# Surrogate-model predictions for real and hypothetical materials

With ML-r²SCAN+rVV10, we obtain for Li3BiSe3 [R3c] an estimated minimum direct band gap of 2.27 eV.

With ML-hybrid DFT (HSE06), we obtain for Ac$_2$AlO$_6$Sc [Fm$\bar{3}$m, No. 225] an estimated minimum direct band gap of 5.85 eV.